Output of a DFT surrogate for known or invented materials

crystal	space group	case	method	remark	result
Mg15PbO16	#123	Mg and Pb on each other's sites, charge: 0	ML-r2SCAN	-	antisite pair formation energy (nearby sites) -0.7 eV
LiIn2NbS4	#40	-	ML-r2SCAN	-	hole effective mass mp* 0.6 m_0
Ni2Pt3	#71	Pt and Ni on each other's sites, charge: 0	ML-r2SCAN	-	antisite pair formation energy (nearby sites) 0.2 eV
SrAl2As2	#10	-	ML-r2SCAN	-	low-frequency dielectric constant 14
Ti2Ir3Sb	#65	-	ML-r2SCAN	-	incompressibility 217 GPa
CdMgSe2	#33	Se-site Sn, in the growth that favours it most	ML-r2SCAN+rVV10 with HSE06 band edges	further charges may be stable	defect formation energy E^f for a mid-gap Fermi level 2.8 eV
amorphous Si50Ta34Y16 oxynitride with 26% N	-	-	an ML model of a learned potential	-	volumetric mass density 5.0 g/cc
Bi (elemental bismuth)	#12	dilute Pd solute	ML-r2SCAN+rVV10	-	solution enthalpy referenced to the pure solute element 0.2 eV
HgAs2	#164	-	ML-HSE06	-	estimated Eg 0.2 eV
amorphous Sb56Ge18Se26	-	-	ML-r2SCAN	a learned potential made the glass	static relative permittivity 35
WZr5C4	#12	-	ML-r2SCAN	-	plasma frequency 2.7 eV
1L WSe2 in contact with RuO2(110)	-	-	ML-r2SCAN+rVV10 with HSE06 band edges	this method failed a lab check	Schottky barrier to the conduction band 1.6 eV